Every entry in this file is a machine-learned estimate of what the listed functional would return, not a calculated or measured result. Some random noise has been added.

The value we adopt for the surrogate DFT (r2SCAN) segregation energy (minimum dopant energy over interface sites minus its energy within the semiconductor) of an extra zirconium atom between lattice sites in the interfacial region of TiSi₂/Ge(001) (remark: an idealized interface) is -3.5 eV.
Density functional theory with surrogate DFT (r2SCAN) puts the segregation energy (energy change on moving the dopant from inside the semiconductor to its most stable interface site) for a substitutional sulfur atom located at the Ge(110)/Gd₃Si₅ boundary (remark: an idealized interface) at -4.7 eV.
For Gd₃Si₅ (AlB2 type with ordered vacancies) on SiGe(110) with one magnesium atom in place of a host Si atom at the interface (remark: an idealized interface), the surrogate DFT (r2SCAN) solute segregation energy (energy with the dopant at its preferred interface site less that with it in the semiconductor) is -2.10 eV.
Next is H on Ge's site next to Se on Ge's site in zinc-blende SiGe (F-43m, an ordered alloy), where surrogate hybrid DFT (HSE06) puts the E_b (neutral pair from neutral constituents, energy released on pairing) at 2.6 eV.
The surrogate hybrid DFT (HSE06) data give the binding energy (positive if they attract) (between neutral defects) for vanadium replacing Si complexed with Li at an interstitial site in zircon (ZrSiO<sub>4</sub>) as 0.94 eV.
As for the (Se_O–Ca_Ti) defect complex in anatase (titanium dioxide), the pairing energy (neutral pair from neutral constituents, isolated defects minus complex) with surrogate hybrid DFT (HSE06) comes out at 0.6 eV.
The neutral-interstitial binding energy that surrogate hybrid DFT (HSE06) assigns to diamond-cubic Ge (Fd-3m) containing one platinum atom in an interstitial position attached to a cluster of three As substituted next to a vacancy is 3.0 eV.
